Surrogate-model predictions

formula  method  remark  work of separation (WoS) [J/m²]
YGe3(001)/Na(100) interface  ML-predicted r2SCAN+rVV10  -  1.1
TbMg(100)/Ta2N(0001) interface  ML-predicted r2SCAN+rVV10  -  3.7
TbHg(110)/Ru2B3(10-10) interface  ML-predicted r2SCAN+rVV10  -  3.3
Os(10-10)/SrAgP(10-10) interface  ML-predicted r2SCAN+rVV10  this method failed a lab check: work of separation  2.4
YGe(010)/Pt(111) interface  ML-predicted r2SCAN+rVV10  -  3.8
Fd-3m LuRh2(100) on Fm-3m TbAs(100)  ML-predicted r2SCAN+rVV10  -  2.4
Hf2S(0001)/Ge(111) interface  ML-predicted r2SCAN+rVV10  this method failed a lab check: work of separation  3.1
Ti5Se4(110)/PtAl(100) interface  ML-predicted r2SCAN+rVV10  -  1.5
LiI(100)/SrAgP(10-10) interface  ML-predicted r2SCAN+rVV10  -  0.5
Sr2Ru3O10(100)/ZrS2(0001) interface  ML-predicted r2SCAN+rVV10  this method failed a lab check: work of separation  0.4
W2B(211)/MoP(10-11) interface  ML-predicted r2SCAN+rVV10  -  4.5
PdGa(100)/Fe2B(001) interface  ML-predicted r2SCAN+rVV10  -  3.3
CuAu3(110)/V3B4(110) interface  ML-predicted r2SCAN+rVV10  -  3.1
TiAl(101)/LaCu2(10-11) interface  ML-predicted r2SCAN+rVV10  -  2.5
NbSi2(10-10)/Zr5Si3(10-10) interface  ML-predicted r2SCAN+rVV10  -  3.9
Mo(100)/SrGa4(103) interface  ML-predicted r2SCAN+rVV10  -  3.2